Within ML-r²SCAN, Ge4 O2 Si6 Ti11 in Pmn2₁ is found to have a cohesive energy E_c of 5.5 eV per atom. Within ML-r²SCAN, H6 Ir1 K2 Na1 in P-3m1 is found to have a cohesive energy E_c of 2.8 eV per atom. S7 Sc2 Zr6 in Fm-3m was studied in ML-r²SCAN, where its cohesive energy E_c equals 5.9 eV per atom. Ba1 Cd1 H1 P1 in R-3m was studied in ML-r²SCAN, where its cohesive energy E_c equals 2.9 eV per atom. Within ML-r²SCAN, La3In2Si2 in Immm is found to have a cohesive energy E_c of 4.5 eV per atom. Within ML-r2SCAN+rVV10, Mg1 S16 W8 in P-3m1 is found to have a cohesive energy E_c of 5.7 eV per atom. Within ML-r2SCAN+rVV10, La8Pt3CoTe4 in P1 is found to have a cohesive energy E_c of 5.6 eV per atom. Fe2 Ge1 Si1 Th1 in I4mm was studied in ML-r²SCAN, where its cohesive energy E_c equals 5.3 eV per atom. Ni1 Pd3 in C2/m was studied in ML-r²SCAN, where its cohesive energy E_c equals 4.2 eV per atom. Within ML-r²SCAN, Ca2 Co4 Pt1 Sb3 in I-42m is found to have a cohesive energy E_c of 4.0 eV per atom. Ga10 Rh1 Y2 in I4/mmm was studied in ML-r²SCAN, where its cohesive energy E_c equals 3.7 eV per atom. Co2 N1 Si1 Sm1 in Cmcm was studied in ML-r²SCAN, where its cohesive energy E_c equals 5.4 eV per atom. Within ML-r²SCAN, KSrPS4 in P21/m is found to have a cohesive energy E_c of 3.9 eV per atom. Within ML-r2SCAN+rVV10, Cl6 Np1 Tl1 in R-3 is found to have a cohesive energy E_c of 3.6 eV per atom. Mo8 N48 Ti3 Zr21 in P-3 was studied in ML-r²SCAN, where its cohesive energy E_c equals 6.5 eV per atom. LiNa2BS3 in Pmmn was studied in ML-r2SCAN+rVV10, where its cohesive energy E_c equals 3.9 eV per atom. Within ML-r²SCAN, S1 Sb3 Sc6 Se2 in C2/m is found to have a cohesive energy E_c of 4.8 eV per atom. Within ML-r²SCAN, Mg3 Rh3 Sn1 in Cmmm is found to have a cohesive energy E_c of 4.1 eV per atom. Within ML-r²SCAN, Hf1 N2 Nb1 in P1 is found to have a cohesive energy E_c of 7.2 eV per atom. Within ML-r²SCAN, P3 Si6 Y2 in Cmcm is found to have a cohesive energy E_c of 4.7 eV per atom. PrYSn6Ir2Rh2 in P4/mmm was studied in ML-r²SCAN, where its cohesive energy E_c equals 5.0 eV per atom. Cs2 S1 Se3 Y2 in P3m1 was studied in ML-r2SCAN+rVV10, where its cohesive energy E_c equals 4.8 eV per atom. Bi2 Y1 in P6/mmm was studied in ML-r²SCAN, where its cohesive energy E_c equals 3.5 eV per atom. Br3 F2 H1 Rb6 in C2/m was studied in ML-r2SCAN+rVV10, where its cohesive energy E_c equals 3.1 eV per atom. SnRhGa2 in P4/nmm was studied in ML-r²SCAN, where its cohesive energy E_c equals 3.9 eV per atom. Within ML-r2SCAN+rVV10, Br3 K2 Rb1 in P-3m1 is found to have a cohesive energy E_c of 3.2 eV per atom. Al2 Cu1 Mn1 Pt2 Ti2 in I4/mmm was studied in ML-r²SCAN, where its cohesive energy E_c equals 5.1 eV per atom. Within ML-r2SCAN+rVV10, Sr2Ag3Te6P2Se8 in P-6m2 is found to have a cohesive energy E_c of 3.2 eV per atom. Within ML-r²SCAN, Ag1 Nb1 Zr4 in P4/mmm is found to have a cohesive energy E_c of 5.4 eV per atom. Within ML-r2SCAN+rVV10, Ag1 Au1 K1 O6 Rb1 in C2 is found to have a cohesive energy E_c of 3.3 eV per atom. Fe2Cu3Pt3 in Pmmm was studied in ML-r²SCAN, where its cohesive energy E_c equals 5.0 eV per atom. Ge2 Ir5 La1 in Immm was studied in ML-r²SCAN, where its cohesive energy E_c equals 6.4 eV per atom.